* iron iridium boride (FeIrB) (No. 43): ML-DFT-r2SCAN Drude plasma frequency calculated with r2SCAN 2.7 eV
* Y-Ag-Al compound Y$_3$Ag$_2$Al$_7$ (No. 166): ML-DFT-r2SCAN Drude plasma frequency 3.7 eV
* Sc-Ru-In compound Sc$_4$RuIn (No. 15): ML-DFT-r2SCAN Drude plasma frequency 1.9 eV
* Dy-Mg-Rh compound DyMg$_2$Rh$_3$ (No. 123): ML-DFT-r2SCAN Drude plasma frequency 5.5 eV
* thorium magnesium germanide (ThMg$_4$Ge$_2$) (No. 58): ML-DFT-r2SCAN Drude plasma frequency 2.8 eV
* titanium manganese iron nitride (TiMn$_6$Fe$_9$N$_{15}$) (No. 215): ML-DFT-r2SCAN Drude plasma frequency 1.7 eV
* SrLa3Mg (Pmn21): ML-r²SCAN+rVV10 Drude plasma frequency 1.7 eV
* Mg-Cd-In compound Mg$_2$Cd$_5$In$_5$ (No. 12): ML-DFT-r2SCAN Drude plasma frequency calculated with r2SCAN 7.1 eV
* Mg-Ag-Zn compound Mg$_2$Ag$_2$Zn$_{15}$ (No. 166): ML-DFT-r2SCAN Drude plasma frequency 5.5 eV
* La-Mg-Zr compound La$_2$MgZr (No. 123): ML-DFT-r2SCAN Drude plasma frequency 3.4 eV
* Sr-Y-Au compound SrY$_4$Au$_5$ (No. 123): ML-DFT-r2SCAN Drude plasma frequency 4.7 eV
* TbFe₄Al₉Si₆ (P4₂/nmc): ML-DFT-r2SCAN Drude plasma frequency 0.9 eV
* Ta-V-Ag compound Ta$_6$V$_5$Ag (No. 71): ML-DFT-r2SCAN Drude plasma frequency 2.8 eV
* Na-Ti compound NaTi (No. 63): ML-DFT-r2SCAN Drude plasma frequency 2.5 eV
* Zr$_6$Zn$_4$CO$_4$ (No. 129): ML-DFT-r2SCAN Drude plasma frequency 3.1 eV
* La-Ni-Zn compound LaNi$_4$Zn (No. 187): ML-DFT-r2SCAN Drude plasma frequency 3.4 eV
* W-Nb-Ni compound W$_4$Nb$_4$Ni (No. 139): ML-DFT-r2SCAN Drude plasma frequency 4.3 eV
* radium calcium bismuth telluride (Ra$_5$Ca$_3$Bi$_{10}$Te$_4$) (No. 65): ML-r²SCAN+rVV10 Drude plasma frequency 3.3 eV
* La-Y-Mg-In compound LaYMg$_3$In$_{14}$ (No. 123): ML-DFT-r2SCAN Drude plasma frequency 5.9 eV
* Ag-Ta compound Ag$_2$Ta$_3$ (No. 194): ML-DFT-r2SCAN Drude plasma frequency 4.4 eV
* Ta-W-Ir compound TaWIr$_2$ (No. 51): ML-DFT-r2SCAN Drude plasma frequency 6.5 eV
* La$_8$Al$_6$ZnNi$_5$Au$_3$ (No. 164): ML-DFT-r2SCAN Drude plasma frequency 2.5 eV
* Sr-Pt-Zn-Sn compound SrPtZn$_2$Sn (No. 44): ML-DFT-r2SCAN Drude plasma frequency 5.2 eV
* MgHfRh₄Zn₂ (P4/mmm): ML-DFT-r2SCAN Drude plasma frequency 4.9 eV